The numbers that follow are not calculations or measurements: all are machine-learned estimates of what the specified method would give. Some random noise has been added.

Applied to the Os(0001)/Pt-ended PtCoO2(0001) (delafossite structure) junction incorporating Cl at a coverage of 0.14 ML (remark: not checked against measurements), ML-r2SCAN gives the work of separation (relaxed, with the impurity staying on whichever surface gives the lower energy) as 3.4 J/m2.
[ML-r2SCAN] The segregation energy (dopant energy at the best interface site minus that inside the semiconductor) for a single Sc interstitial at the plane of contact between HfRh3 and Si(110) (remark: an idealized interface) is -3.2 eV.
The ML-r2SCAN value of the bulk-to-interface segregation energy for the Re/Si(110) interface with an extra Ag atom between lattice sites (remark: an idealized interface) is -1.9 eV.
The short answer is that the ML-r2SCAN minimum segregation energy (interface minus semiconductor interior, at the most favourable site) for As substituting for Si at the interface between ZrGe and Si(001) (remark: an idealized interface) is -1.5 eV.
ML-r2SCAN dopant segregation energy for substitutional Zn sitting between the Gd (hcp) film and the Si(001) surface (remark: an idealized interface): about -1.9 eV.
This section concerns the H interstitial sitting between the amorphous In0.8Nb0.2O1.7 film and the Si(001) surface (remark: an idealized interface; a learned potential made the glass), whose interface segregation energy (lowest-energy interface site minus semiconductor bulk site) in ML-r2SCAN is -2.14 eV.
The ML-r2SCAN segregation energy per atom (most stable interface position minus a position inside the semiconductor) for a single P atom replacing Ge at the buried interface of Bi-covered Ge(001) (remark: an idealized interface) is -0.8 eV.
Result for the In(101)-on-lithium niobate-type LiNbO3(11-20) interface carrying H at 1.22 monolayer coverage (remark: this method failed a lab check: a work of adhesion's change between two substrates), ML-r2SCAN+rVV10 level, relaxed separation work (lower of the values for leaving the impurity on the film or on the substrate): 0.4 J/m².
For a substitutional C atom in the interfacial region of Rh/Si(111) (remark: an idealized interface), the ML-r2SCAN bulk-to-interface transfer energy (dopant energy at the best interface site minus that in the semiconductor) is about -0.3 eV.
Question: For Ta(110) on B-type pentoxide-type Ta2O5(100) with 12.5 Zr atoms per square nanometre between them (remark: this method failed a lab check: a work of adhesion's change between two substrates), what is the relaxed film-substrate work of separation in ML-r2SCAN+rVV10? Answer: 2.7 J/m².
The ML-r2SCAN functional places the bulk-to-interface segregation energy for Al on a host lattice site at the buried interface of BaSi6-covered Si(001) (remark: an idealized interface) at -0.5 eV.
This section concerns a layer of TiN(001) on a substrate of MoB(112) (α-MoB structure) with 10.4 N atoms per square nanometre sandwiched between them (remark: this method has passed no lab check, and failed one on pairs that react), whose work of separation (relaxed separated slabs minus the joined interface, per unit area, with the impurity on its preferred side) in ML-r2SCAN+rVV10 is about 1.7 J/m².
For a system consisting of one Pd atom in an interstitial position sitting between the GdSi film and the SiGe(110) surface (remark: an idealized interface), the ML-r2SCAN segregation energy (negative when the best interface site is more stable than a site inside the semiconductor) is about -3.34 eV.
Note that the ML-r2SCAN+rVV10 relaxed adhesion energy (work per area to split the interface, minimized over which surface keeps the impurity) for a layer of Rh(001) on a substrate of anti-rutile-type Ti2N(111) with 0.44 ML of Ti sandwiched between them (remark: this method has passed no lab check, and failed one on pairs that react) is 3.2 J/m2.
